Predictions of a model fitted to DFT for known or invented materials (not calculations).

Within ML-r²SCAN+rVV10, C12H14Cu3As16O6 in P-1 is found to have an electron effective mass of 6.5 electron masses.
Al5As3S3 in Cm was studied in ML-r2SCAN meta-GGA, where its electronic permittivity by r2SCAN equals 6.26.
Within ML-r2SCAN meta-GGA, Mg4NO4Y in I4/m is found to have a bulk modulus of 156 GPa.
Within ML-HSE06 hybrid DFT, the (001) surface of Rb2Cu2USe4 in C2/m (from the bulk band edges) is found to have an ionization energy of 2.37 eV.